{"formula": "amorphous Co50La50 oxynitride with 33% N", "xc": "ML-r²SCAN with HSE06's shift", "remark": "a learned potential made the glass; this method failed a lab check", "estimated Tauc band gap [eV]": 3.1}
{"formula": "a-Sn₁₂Te₆₈S₂₀", "xc": "ML-r²SCAN with HSE06's shift", "remark": "a learned potential made the glass; this method failed a lab check", "estimated Tauc band gap [eV]": 0.4}
{"formula": "amorphous 27.4Ga₂O₃-36.9SnO₂-19.1SiO₂-16.6GeO₂ (mol%)", "xc": "ML-r²SCAN with HSE06's shift", "remark": "a learned potential made the glass; this method failed a lab check", "estimated Tauc band gap [eV]": 3.2}
{"formula": "amorphous 86Y₂O₃-14Bi₂O₃ (mol%)", "xc": "ML-r²SCAN with HSE06's shift", "remark": "a learned potential made the glass; this method failed a lab check", "estimated Tauc band gap [eV]": 3.9}
{"formula": "amorphous 69ZrO₂-25PbO-6BaO (mol%)", "xc": "ML-r²SCAN with HSE06's shift", "remark": "a learned potential made the glass; this method failed a lab check", "estimated Tauc band gap [eV]": 3.8}
{"formula": "a-Si₄₈Zr₁₈In₈Te₂₆", "xc": "ML-r²SCAN with HSE06's shift", "remark": "a learned potential made the glass; this method failed a lab check", "estimated Tauc band gap [eV]": 1.2}
{"formula": "a-Si₀.₅₁Mg₀.₃₂Y₀.₁₇O₀.₉₇₁N₀.₄₁₆", "xc": "ML-r²SCAN with HSE06's shift", "remark": "a learned potential made the glass; this method failed a lab check", "estimated Tauc band gap [eV]": 4.9}
{"formula": "a-Ge₃₄S₂₉Te₁₈Se₁₉", "xc": "ML-r²SCAN with HSE06's shift", "remark": "a learned potential made the glass; this method failed a lab check", "estimated Tauc band gap [eV]": 1.2}
{"formula": "amorphous Si57Mg16Sr14Al13 oxynitride with 18% N", "xc": "ML-r²SCAN with HSE06's shift", "remark": "a learned potential made the glass; this method failed a lab check", "estimated Tauc band gap [eV]": 5.5}
{"formula": "amorphous Si53Zr37Hf10 oxide", "xc": "ML-r²SCAN with HSE06's shift", "remark": "a learned potential made the glass; this method failed a lab check", "estimated Tauc band gap [eV]": 5.7}
{"formula": "amorphous Ge25Sb9S40Te26", "xc": "ML-r²SCAN with HSE06's shift", "remark": "a learned potential made the glass; this method failed a lab check", "estimated Tauc band gap [eV]": 1.1}
{"formula": "a-Si₀.₇₈Mg₀.₂₂O₁.₄₃₁N₀.₂₃₃", "xc": "ML-r²SCAN with HSE06's shift", "remark": "a learned potential made the glass; this method failed a lab check", "estimated Tauc band gap [eV]": 5.9}
{"formula": "amorphous 44.9La₂O₃-33.3HfO₂-21.7SiO₂ (mol%)", "xc": "ML-r²SCAN with HSE06's shift", "remark": "a learned potential made the glass; this method failed a lab check", "estimated Tauc band gap [eV]": 5.5}
{"formula": "amorphous Ge22Te51Ag27", "xc": "ML-r²SCAN with HSE06's shift", "remark": "a learned potential made the glass; this method failed a lab check", "estimated Tauc band gap [eV]": 0.4}
{"formula": "amorphous 43.3TiO₂-17Nb₂O₅-23.4BaO-16.4ZrO₂ (mol%)", "xc": "ML-r²SCAN with HSE06's shift", "remark": "a learned potential made the glass; this method failed a lab check", "estimated Tauc band gap [eV]": 4.3}
{"formula": "amorphous 54.8Ta₂O₅-41.3SiO₂-4Nb₂O₅ (mol%)", "xc": "ML-r²SCAN with HSE06's shift", "remark": "a learned potential made the glass; this method failed a lab check", "estimated Tauc band gap [eV]": 4.7}
{"formula": "amorphous 37B₂O₃-34.2ZnO-28.8SiO₂ (mol%)", "xc": "ML-r²SCAN with HSE06's shift", "remark": "a learned potential made the glass; this method failed a lab check", "estimated Tauc band gap [eV]": 5.4}
{"formula": "a-Ge₃₅Ga₁₃Se₅₂", "xc": "ML-r²SCAN with HSE06's shift", "remark": "a learned potential made the glass; this method failed a lab check", "estimated Tauc band gap [eV]": 1.0}
{"formula": "amorphous La79Al21 oxide", "xc": "ML-r²SCAN with HSE06's shift", "remark": "a learned potential made the glass; this method failed a lab check", "estimated Tauc band gap [eV]": 5.1}
{"formula": "a-Hf₀.₃₅Y₀.₃₁La₀.₂₅Si₀.₀₉O₁.₁₄₇N₀.₃₈₂", "xc": "ML-r²SCAN with HSE06's shift", "remark": "a learned potential made the glass; this method failed a lab check", "estimated Tauc band gap [eV]": 3.8}
{"formula": "amorphous Ta45Bi23Nb22Sc10 oxide", "xc": "ML-r²SCAN with HSE06's shift", "remark": "a learned potential made the glass; this method failed a lab check", "estimated Tauc band gap [eV]": 4.2}
{"formula": "a-Hf₂₁S₆₃Se₁₆", "xc": "ML-r²SCAN with HSE06's shift", "remark": "a learned potential made the glass; this method failed a lab check", "estimated Tauc band gap [eV]": 2.1}
{"formula": "amorphous Al47Hf45Y8 oxide", "xc": "ML-r²SCAN with HSE06's shift", "remark": "a learned potential made the glass; this method failed a lab check", "estimated Tauc band gap [eV]": 5.7}
{"formula": "amorphous 71.5HfO₂-24.9SiO₂-3.6Al₂O₃ (mol%)", "xc": "ML-r²SCAN with HSE06's shift", "remark": "a learned potential made the glass; this method failed a lab check", "estimated Tauc band gap [eV]": 5.7}